BaPd4P (P6/mmm) was studied in ML-DFT (r2SCAN), where its shear modulus G equals 32.2 GPa.
Fe(SeO4)(OH)·2H2O (No. 14) was studied in ML-r²SCAN+U+rVV10, where its shear modulus G equals 23.3 GPa.
Au3Zr deposited on a-SiO2 was studied in ML-DFT (r2SCAN) (remark: a learned potential made the glass; this method failed a lab check), where its WF_eff equals 4.29 eV.
Within ML-DFT (r2SCAN), Zn2HfV3 (No. 164) is found to have a plasma frequency ωp of 2.05 eV.
Na3As (No. 62) was studied in ML-r²SCAN, quasi-harmonic to first order, where its mean linear thermal expansion coefficient at 300 K from r2SCAN equals 36.4 ppm/°C.
Within an ML model of a dielectric-dependent hybrid with spin–orbit coupling, the β-AlGaO3/β-Al0.75In0.5Ga0.75O3 heterojunction grown on β-Ga2O3(−201) (remark: this method failed a lab check) is found to have a conduction band offset Ec(β-Al0.75In0.5Ga0.75O3) − Ec(β-AlGaO3) of -0.64 eV.
Ta12TiTe3Br28 (No. 2) was studied in ML-r²SCAN+rVV10, where its bulk modulus K equals 24.1 GPa.
CaCdHf2O6 (No. 26) was studied in ML-hybrid DFT (HSE06), where its estimated VBM–CBM gap equals 5.01 eV.